Surrogate-model predictions

Crystal	Symmetry	Case	Functional	Remark	Result
HfZrO4	Pc	C on O's site next to P on Hf's site, an ordered alloy	estimated HSE	shallow levels aren't counted	(−/3−) charge transition level below the CBM 0.69 eV
tetragonal SrTiO3	I4/mcm	Ca on Sr's site next to Se on O's site	ML-estimated HSE	shallow levels aren't counted	(4+/2+) charge transition level below the CBM 2.47 eV
cubic diamond (C)	-	H_{i}–Li_{i} center	surrogate HSE	shallow levels aren't counted	(2+/+) charge transition level below the CBM 5.14 eV
α-Al2O3	R-3c, #167	Be_{Al}–V_{O} center	ML-HSE	shallow levels aren't counted	(+/0) charge transition level below the CBM 3.73 eV
4H-SiC	-	Al_{Si}–Pt_{C} center	estimated HSE	shallow levels aren't counted	(3+/+) charge transition level below the CBM 2.63 eV
Si2N2O	Cmc21	Fe on Si's site next to Te on O's site	ML-estimated HSE	shallow levels aren't counted	(+/0) charge transition level below the CBM 5.22 eV
c-BAs	-	C_{As}–P_{B} center	estimated HSE	shallow levels aren't counted	(0/−) charge transition level below the CBM 0.1 eV
AlN	-	Mg_{Al}–Cl_{i} center	ML-estimated HSE	shallow levels aren't counted	(−/2−) charge transition level below the CBM 1.79 eV
monoclinic HfO2	P21/c	Se on O's site next to Si on Hf's site	ML-HSE	shallow levels aren't counted	(0/2−) charge transition level below the CBM 0.51 eV
β-Si3N4	P63/m, #176	Be_{Si}–Mg_{Si} center	ML-HSE	shallow levels aren't counted	(−/2−) charge transition level below the CBM 4.43 eV
ceria (CeO2)	Fm-3m, #225	K_{i}–N_{i} center	ML-HSE	shallow levels aren't counted	(3+/2+) charge transition level below the CBM 1.96 eV
ZnO	-	Li_{Zn}–Mn_{i} center	surrogate HSE	shallow levels aren't counted	(3+/2+) charge transition level below the CBM 1.9 eV
bixbyite In2O3	-	Mn_{In}–O_{i} center	surrogate HSE	shallow levels aren't counted	(2+/+) charge transition level below the CBM 1.93 eV
h-BN	P63/mmc, #194	Mg_{B}–Sn_{B} center	surrogate HSE	shallow levels aren't counted	(2+/+) charge transition level below the CBM 5.11 eV